Formula & Symmetry & Functional & Real part of the dielectric constant at a wavelength of 633 nm \\
\hline
Au3 Ga1 Si4 Sr2 & P-4m2 & ML-r2SCAN & 1.6 \\
Cu3 Nb2 Sc1 Y1 & Cmcm & ML-r2SCAN & -2.8 \\
Nb3 Pd5 Rh8 & C2/m & ML-r2SCAN & -6.6 \\
Ti6IrGa & Pm-3 & ML-r2SCAN & -7.1 \\
Au1 Si2 Y5 & I4/mcm & ML-r2SCAN & -3.1 \\
In1 O6 Tl3 & R-3 & ML-r2SCAN & 5.9 \\
Ca4Zn3Ge4Au3 & I-43m & ML-r2SCAN & 6.2 \\
Ga2 Ni1 Pd1 & P4/mmm & ML-r2SCAN & 0.1 \\
Ba1 Ca1 Co2 Ti2 & P-3m1 & ML-r2SCAN & 2.1 \\
Ag22 Ca3 La3 & Immm & ML-r2SCAN & -12.1 \\
Fe2 Ir1 Li2 Nb2 Ru1 & Pm & ML-r2SCAN & 5.3 \\
Zr2IrPd3Si4 & Pbam & ML-r2SCAN & 6.1 \\